Machine-learned estimates follow: all values approximate what the named method would give, and none is a calculation or measurement. Some random noise has been added.

In ML-estimated r2SCAN+rVV10, the interfacial work of separation (both surfaces relaxed, impurity retained by the one that binds it more strongly) associated with the Nb(110)-on-HfO2(-111) (baddeleyite structure) interface carrying N at a coverage of 0.45 ML (remark: this method failed a lab check: a work of adhesion's change between two substrates) is 2.0 J/m2.
Method: ML-estimated r²SCAN; property: work of separation; structure: the Rh(111)/MgO(110) (rock salt type) interface with 0.15 ML of B (remark: not checked against measurements); value: 2.4 J/m2.
Checked the ML-estimated r²SCAN relaxed work of separation (cost per unit area of detaching the film, with the impurity on the more favourable face) for Ti(0001) bonded to SnO2(110) (rutile type) with a sheet density of 2.3e14 Ti atoms per cm² in between (remark: not checked against measurements) and got about 6.5 J/m2.
Modelling V(110) bonded to TeO2(101) (paratellurite type) with 9.3 B atoms per square nanometre in between (remark: not checked against measurements) with ML-estimated r²SCAN, one finds that the interfacial work of separation is about 2.6 J/m2.
For reference, the ML-estimated r2SCAN+rVV10 impurity-modified work of separation for NiSi(210) (MnP type) coated with Bi(0001), with 4.3 atoms/nm² of C at the boundary (remark: this method has passed no lab check, and failed one on pairs that react) is about 0.98 J/m2.
The ML-estimated r²SCAN impurity-modified work of separation for Co(0001) in contact with SiO2(101) (α-cristobalite structure) across an interface containing Cr at an areal density of 4.9 nm^-2 (remark: not checked against measurements) is 0.7 J/m2.
For ZrO2(-111) (baddeleyite structure) covered first with N at 0.20 monolayer coverage and then with Cu(111) (remark: not checked against measurements), the interfacial work of separation at the ML-estimated r²SCAN level of theory is about 1.2 J/m2.
For the work of separation (relaxed, with the impurity staying on whichever surface gives the lower energy) of Mg(0001) on W-terminated W2B(001) (CuAl2 type) with 9.2e14 F atoms per square centimetre where the two meet (remark: this method has passed no lab check, and failed one on pairs that react), ML-estimated r2SCAN+rVV10 yields 2.28 J/m2.
The work of adhesion (energy per area to part the interface into relaxed surfaces, leaving the impurity where the energy is lower) obtained with ML-estimated r2SCAN+rVV10 for ZrO2(101) (tetragonal zirconia structure) covered first with N at a dose of 2.2e14 cm^-2 and then with Co(0001) (remark: this method failed a lab check: a work of adhesion's change between two substrates) is 1.2 J/m2.
